Within ML-r²SCAN+rVV10, TiN(100) (Fm-3m) on Nb5Te4(110) (I4/m) is found to have a shortest distance across of 2.4 Å.

Within ML-r²SCAN+rVV10, PbSe(100) (Fm-3m) on Ag2ZnSnS4(001) (I-42m) is found to have a shortest distance across of 2.7 Å.

Within ML-r²SCAN+rVV10, Ca(111) (Fm-3m) on Ca4As2O(001) (I4/mmm) is found to have a shortest distance across of 3.1 Å.

Within ML-r²SCAN+rVV10, P-31m CdAs2O6(10-10) on I4/mmm Ca4P2O(001) is found to have a shortest distance across of 2.1 Å.